Approximate values from a learned model for real and hypothetical materials:

With ML-r2SCAN meta-GGA, we obtain for the silver–rhodium anti-site defect pair in RhAgS2 in R-3m (charge: 0) a defect formation energy E_form of a closely spaced antisite pair of 3.18 eV.
With ML-r2SCAN meta-GGA, we obtain for Al and Zr on each other's sites in MgZr2Al4Ru5 in P63/mmc (charge: 0) a defect formation energy E_form of a closely spaced antisite pair of 0.88 eV.
Calculations on the manganese–titanium anti-site defect pair in MnTiGe in P-62m (charge: 0) with ML-r2SCAN meta-GGA yield a defect formation energy E_form of a closely spaced antisite pair of 1.24 eV.
Calculations on the aluminum–indium anti-site defect pair in Al2InAs3 in Cc (charge: 0) with ML-r2SCAN meta-GGA yield a defect formation energy E_form of a closely spaced antisite pair of 0.01 eV.
With ML-r²SCAN+rVV10, we obtain for the cobalt–selenium anti-site defect pair in ordered CoSe1.5S0.5 in C2/m (charge: 0) a defect formation energy E_form of a closely spaced antisite pair of 2.76 eV.
Calculations on Nb and V on each other's sites in BaNb2V2O11 in R-3m (charge: 0) with ML-r2SCAN meta-GGA yield a defect formation energy E_form of a closely spaced antisite pair of 1.68 eV.
Calculations on Cu and Ba on each other's sites in BaCu2S2 in Fddd (charge: 0) with ML-r²SCAN+rVV10 yield a defect formation energy E_form of a closely spaced antisite pair of 3.48 eV.
With ML-r2SCAN meta-GGA, we obtain for the iron–aluminum anti-site defect pair in ordered FeGa0.5Al0.5 in I4/mmm (charge: 0) a defect formation energy E_form of a closely spaced antisite pair of 0.88 eV.
Calculations on Zn and Mg on each other's sites in MgZn3S4 in R-3m (charge: 0) with ML-r²SCAN+rVV10 yield a defect formation energy E_form of a closely spaced antisite pair of 0.37 eV.
Calculations on the magnesium–tellurium anti-site defect pair in MgTe in F-43m (charge: 0) with ML-r²SCAN+rVV10 yield a defect formation energy E_form of a closely spaced antisite pair of 7.58 eV.
With ML-r2SCAN meta-GGA, we obtain for the aluminum–titanium anti-site defect pair in Al3Ti in Pm-3m (charge: 0) a defect formation energy E_form of a closely spaced antisite pair of 1.57 eV.
Calculations on Mg and Be on each other's sites in MgZnBe2O4 in Pc (charge: 0) with ML-r2SCAN meta-GGA yield a defect formation energy E_form of a closely spaced antisite pair of 0.17 eV.